These calculated values have been blurred a little, so none is exact.

For In₀.₅₆₂₅Ga₀.₄₃₇₅As₀.₆₂₅P₀.₃₇₅/In₀.₆₂₅Ga₀.₃₇₅As on a (001) InP substrate, we find the approximate HSE06+SOC band offset CBM(In₀.₆₂₅Ga₀.₃₇₅As) − CBM(In₀.₅₆₂₅Ga₀.₄₃₇₅As₀.₆₂₅P₀.₃₇₅) to be about -0.5 eV.
Estimated band offset CBM(InAs) − CBM(In₀.₈₁₂₅Ga₀.₁₈₇₅As) for In₀.₈₁₂₅Ga₀.₁₈₇₅As/InAs on a (001) InAs substrate (approximate HSE06+SOC): -0.1 eV.
Within approximate dielectric-dependent hybrid+SOC, the band offset CBM(β-AlIn₀.₂₅Ga₀.₇₅O₃) − CBM(β-Al₀.₂₅Ga₁.₇₅O₃) for β-Al₀.₂₅Ga₁.₇₅O₃/β-AlIn₀.₂₅Ga₀.₇₅O₃ on a (010) β-Al₀.₂₅Ga₁.₇₅O₃ substrate comes to about 0.3 eV.
The table lists the approximate HSE06+SOC band offset CBM(CdS₀.₃₁₂₅Se₀.₆₈₇₅) − CBM(Zn₀.₇₅Cd₀.₂₅Te) for Zn0.75Cd0.25Te/CdS0.3125Se0.6875 on GaSb(001) as -1.1 eV.
The predicted band offset CBM(In₀.₂₅Al₀.₀₆₂₅Ga₀.₆₈₇₅As) − CBM(AlAs₀.₈₇₅Sb₀.₁₂₅) for AlAs₀.₈₇₅Sb₀.₁₂₅/In₀.₂₅Al₀.₀₆₂₅Ga₀.₆₈₇₅As on a (001) GaAs substrate, using approximate HSE06+SOC, is -0.22 eV.
The approximate HSE06+SOC number for the band offset CBM(CdS₀.₀₆₂₅Se₀.₉₃₇₅) − CBM(MgS₀.₅₆₂₅Te₀.₄₃₇₅) of MgS0.5625Te0.4375/CdS0.0625Se0.9375 on Zn0.9375Cd0.0625Te(001) is -1.21 eV.
For β-Al₀.₂₅Ga₁.₇₅O₃/β-Al₀.₂₅In₀.₂₅Ga₁.₅O₃ on a (010) β-Al₀.₂₅Ga₁.₇₅O₃ substrate, the approximate dielectric-dependent hybrid+SOC band offset CBM(β-Al₀.₂₅In₀.₂₅Ga₁.₅O₃) − CBM(β-Al₀.₂₅Ga₁.₇₅O₃) is about -0.12 eV.
The approximate dielectric-dependent hybrid+SOC prediction for the band offset CBM(β-Al₁.₂₅Ga₀.₇₅O₃) − CBM(β-Al₀.₅Ga₁.₅O₃) of β-Al0.5Ga1.5O3/β-Al1.25Ga0.75O3 on β-Al1.25Ga0.75O3(−201) is about 0.68 eV.
If approximate dielectric-dependent hybrid+SOC is used for β-AlGaO3/β-Ga2O3 on β-Al0.5Ga1.5O3(−201), the resulting band offset CBM(β-Ga₂O₃) − CBM(β-AlGaO₃) is about -0.88 eV.
This section concerns β-Ga2O3/β-AlIn0.5Ga0.5O3 on β-Ga2O3(−201), whose band offset CBM(β-AlIn₀.₅Ga₀.₅O₃) − CBM(β-Ga₂O₃) in approximate dielectric-dependent hybrid+SOC is about 0.36 eV.
The approximate HSE06+SOC functional places the band offset CBM(Al₀.₆₈₇₅Ga₀.₃₁₂₅N) − CBM(Al₀.₄₃₇₅Ga₀.₅₆₂₅N) for Al₀.₄₃₇₅Ga₀.₅₆₂₅N/Al₀.₆₈₇₅Ga₀.₃₁₂₅N on a (0001) AlN substrate at 0.0 eV.
The approximate HSE06+SOC functional places the band offset CBM(GaSb) − CBM(Al₀.₄₃₇₅Ga₀.₅₆₂₅Sb) for Al₀.₄₃₇₅Ga₀.₅₆₂₅Sb/GaSb on a (110) GaSb substrate at about -0.5 eV.
Using approximate HSE06+SOC, we find that the band offset CBM(Hg₀.₁₈₇₅Mg₀.₈₁₂₅Se) − CBM(Hg₀.₂₅Zn₀.₁₈₇₅Mg₀.₅₆₂₅Se) for Hg0.25Zn0.1875Mg0.5625Se/Hg0.1875Mg0.8125Se on CdS(001) is 0.07 eV.
For the band offset CBM(In₀.₀₆₂₅Al₀.₉₃₇₅P) − CBM(GaAs₀.₆₂₅P₀.₃₇₅) of GaAs0.625P0.375/In0.0625Al0.9375P on In0.0625Al0.9375P(001), approximate HSE06+SOC yields -0.57 eV.
Approximate HSE06+SOC puts the band offset CBM(Si₀.₇₁₈₇₅Ge₀.₂₈₁₂₅) − CBM(Si₀.₉₃₇₅Ge₀.₀₆₂₅) for Si₀.₉₃₇₅Ge₀.₀₆₂₅/Si₀.₇₁₈₇₅Ge₀.₂₈₁₂₅ on a (001) Si₀.₇₁₈₇₅Ge₀.₂₈₁₂₅ substrate at about 0.13 eV.
